# A fitted model's guesses for materials that may not exist

We ran ML-DFT (r2SCAN) on Ba7Zn3Si6Ag10 in P-6m2 and found that its C13 is 32 GPa.

When SrCrVO5 in C2/c is calculated with ML-DFT (r2SCAN), the C13 is 69 GPa.

We ran ML-r²SCAN+rVV10 on ZrNF (zirconium nitride fluoride) in R3m and found that its C13 is 83 GPa.

When YBe2SnS2 in P4/nmm is calculated with ML-r²SCAN+rVV10, the C13 is 31 GPa.

When CsLiZnPo2 in I-4 is calculated with ML-r²SCAN+rVV10, the C13 is 12 GPa.

We ran ML-DFT (r2SCAN) on YRh2 in R-3m and found that its C13 is 113 GPa.

We ran ML-DFT (r2SCAN) on Sr12Ga7O in R-3 and found that its C13 is 17 GPa.

When YAl4Ga18Ag in Cmcm is calculated with ML-DFT (r2SCAN), the C13 is 56 GPa.

When Sr2CdGa13Co12Au4 in Pm is calculated with ML-DFT (r2SCAN), the C13 is 63 GPa.

We ran ML-r²SCAN+rVV10 on CaBSe3 in P1 and found that its C13 is 18 GPa.

When BaHg2SnCu in P4/nmm is calculated with ML-DFT (r2SCAN), the C13 is 42 GPa.

When Nb3RuSi2 in Pmc21 is calculated with ML-DFT (r2SCAN), the C13 is 143 GPa.